Neural-network predictions for known or invented materials (not simulated directly):

AgNiRh₆ (P3̄1c)
functional: ML-r2SCAN
ΔH_f: 0.10 eV per atom

Sn3GeTe4 (Pm)
functional: ML-r2SCAN+rVV10
ΔH_f: -0.20 eV per atom

BaP₂SrZn (Cmc2₁)
functional: ML-r2SCAN
ΔH_f: -1.11 eV per atom

Cu₅MgW (P4/mmm)
functional: ML-r2SCAN
ΔH_f: 0.19 eV per atom

NiOZn3Si (F-43m)
functional: ML-r2SCAN
ΔH_f: -0.53 eV per atom

C3H8N4O2V (P21/c)
functional: ML-r2SCAN+rVV10
ΔH_f: -0.52 eV per atom

Ge₂O₅Sr (Pnma)
functional: ML-r2SCAN
ΔH_f: -2.24 eV per atom

Ba₃In₄O₁₂Ra₃ (P1)
functional: ML-r2SCAN
ΔH_f: -2.36 eV per atom